The V(Sn) defect in orthorhombic MnSnAsP (I2_12_12_1, orthorhombic) (growth conditions most conducive to defect formation) was studied in ML-r2SCAN with HSE06 band edges (remark: further charges may be stable), where its formation energy at the VBM for charge state +1 equals 1.7 eV. Within ML-r2SCAN+rVV10 with HSE06 band edges, N on O's site in GaO5 (C2) (in the growth that favours it most) (remark: further charges may be stable) is found to have a formation energy at the VBM for charge state +1 of 2.1 eV. Within ML-r2SCAN with HSE06 band edges, the Zr(Dy) defect in orthorhombic Dy3CrS6 (Cmcm, orthorhombic) (growth conditions most conducive to defect formation) (remark: further charges may be stable) is found to have a formation energy at the VBM for charge state +1 of -0.7 eV. Within ML-r2SCAN+rVV10 with HSE06 band edges, the Ba(K) defect in orthorhombic KNaTe (Pnma, orthorhombic) (growth conditions most conducive to defect formation) (remark: further charges may be stable) is found to have a formation energy at the VBM for charge state +1 of -1.9 eV. Within ML-r2SCAN with HSE06 band edges, the H(i) defect in monoclinic Cu3VSe2Te2 (C2/c, monoclinic) (growth conditions most conducive to defect formation) (remark: further charges may be stable) is found to have a formation energy at the VBM for charge state +1 of 1.4 eV. Within ML-r2SCAN with HSE06 band edges, In on Cd's site in Mg2HgCdS4 (I-42m) (in the growth that favours it most) (remark: further charges may be stable) is found to have a formation energy at the VBM for charge state +1 of -1.6 eV. N on O's site in BiSc(BO3)2 (R-3) (in the growth that favours it most) was studied in ML-r2SCAN with HSE06 band edges (remark: further charges may be stable), where its formation energy at the VBM for charge state +1 equals 3.1 eV. Within ML-r2SCAN with HSE06 band edges, the Zr(Ta) defect in monoclinic MgTaF7 (P2_1/m, monoclinic) (growth conditions most conducive to defect formation) (remark: further charges may be stable) is found to have a formation energy at the VBM for charge state +1 of 1.2 eV. Interstitial P in InAl3P4 (P-43m) (in the growth that favours it most) was studied in ML-r2SCAN+rVV10 with HSE06 band edges (remark: further charges may be stable), where its formation energy at the VBM for charge state +1 equals 2.1 eV. Within ML-r2SCAN with HSE06 band edges, the Hf(Y) defect in hexagonal Y3CuGeS7 (P6_3, hexagonal) (growth conditions most conducive to defect formation) (remark: further charges may be stable) is found to have a formation energy at the VBM for charge state +1 of -0.5 eV. Within ML-r2SCAN+rVV10 with HSE06 band edges, the Br(O) defect in triclinic AgBiP2O6 (P-1, triclinic) (growth conditions most conducive to defect formation) (remark: further charges may be stable) is found to have a formation energy at the VBM for charge state +1 of 0.4 eV. Within ML-r2SCAN with HSE06 band edges, the C(O) defect in monoclinic Zn3O(SO4)2 (zinc oxysulfate) (P2_1/m, monoclinic) (growth conditions most conducive to defect formation) (remark: further charges may be stable) is found to have a formation energy at the VBM for charge state +1 of 2.1 eV.